Surrogate-model predictions

cubic YIr2 (100) deposited on hexagonal ScB2 (0001) by ML-predicted r2SCAN+rVV10 => work of separation 4.98 J m⁻²
C15 NdMg2 (100) deposited on cubic PdCu3 (110) by ML-predicted r2SCAN+rVV10 => work of separation 2.99 J m⁻²
hexagonal PbI2 (0001) [4H polytype] deposited on rhombohedral RbLuSe2 (10-14) by ML-predicted r2SCAN+rVV10 => work of separation 0.23 J m⁻²
orthorhombic PtSi (101) deposited on tetragonal YSi2 (103) by ML-predicted r2SCAN+rVV10 => work of separation 2.24 J m⁻²